Machine-learning estimates, not calculations

When the Cl_C substitutional defect and Pt occupying one C site side by side in 3C-SiC is calculated with ML-estimated HSE06 (remark: shallow levels aren't counted), the ε(+4/+3) referenced to the valence band edge is 0.05 eV.
When tantalum at a zirconium site beside magnesium substituting for zirconium in Hf0.5Zr0.5O2 in hafnia's polar orthorhombic form, with Hf and Zr in alternate (001) planes is calculated with surrogate HSE06 (remark: shallow levels aren't counted), the transition level above valence band (+1/-1) is 0.99 eV.
When interstitial H next to W substituting for Zr in monoclinic ZrO2 is calculated with surrogate HSE06 (remark: shallow levels aren't counted), the 0/-1 level relative to the VBM is 4.4 eV.
We ran ML-estimated HSE06 on Ta at an Al site beside Sb on the Al site in wurtzite AlN (remark: shallow levels aren't counted) and found that its +4/+2 charge-state transition energy above the VBM is 2.32 eV.
When substitutional Na on the Hf site as a nearest neighbour of substitutional Li on the Hf site in monoclinic HfO2 is calculated with ML-predicted HSE06 (remark: shallow levels aren't counted), the transition level for -4/-6 relative to the VBM is 2.75 eV.
When a complex of a C_Al substitution and a Fe_Al substitution in corundum (Al2O3) is calculated with ML-HSE06 (remark: shallow levels aren't counted), the -1/-2 ionization level above the VBM is 5.14 eV.